Estimates, from a fitted model

For each compound: ML-estimated high-frequency dielectric constant; ML-estimated Debye θ [kelvin]; ML-estimated compression modulus [GPa]
Tb0.3Dy1.7Ti2O7 is 5.0 522 199
KFe(MoO4)2 is 3.72 292 31.0
Mg3Al2As2P2 is 8.4 379 62
Cs2Cd(SO3)2 is 2.86 241 33.4
Tl2Zn3O4 is 5.2 236 63
Eu0.6Ni0.4Se is 10.0 217 48.9
Al0.12In0.5Ga0.3572PPd0.0228 is 9.1 353 77
N7F5 is 2.16 155 5.3
InSiSe2 is 8.0 178 27.8
BeAl2S4 is 5.6 531 94
Rb3NbS4 is 3.65 167 18.1
TbYbO3 is 3.89 401 155
Ca3MnGe2 is 12.7 310 51
Al7S10 is 6.4 516 101
AgCoS2 is 10.7 272 86
Rb3InP2 is 5.6 170 20.1
CeIn4As12 is 16.4 233 57
BaSm2O4 is 4.14 359 110
AlInN2 is 5.1 557 168
PPb0.78Sn0.22 is 17.5 199 53
Fe0.7Cu0.3Cr2S4 is 12.0 381 86
KInSn2S4 is 7.1 199 26.2
V6Cd2O17 is 4.88 407 100
RbSb2ZnIn2P is 11.1 187 31.9
DyAl3P4 is 8.5 402 79
Cd0.95Mg0.05O is 5.1 335 140
Rb5SnP3 is 5.7 164 19.6
Al0.2116In0.0184C0.02B0.75N is 3.88 996 191
CuBSe2 (I-42d, no. 122) is 7.7 340 98
ScFeF5 is 2.16 431 80
Si3(GdO3)4 is 3.46 447 133
Ag2Se2SO9 is 3.21 214 36.0